As for Se3 Tb1, its ML-estimated θ_D is 164 K. As for Ta2V3.69Ge0.31, its ML-estimated θ_D is 434 K. As for CsNdGeS4, its ML-estimated θ_D is 181 K. As for K0.2Rb0.8CuO2 (Cmcm), its ML-estimated θ_D is 249 K. As for Cd2 Cs1 Se3, its ML-estimated θ_D is 131 K. As for Au1 Cu1 S5, its ML-estimated θ_D is 294 K.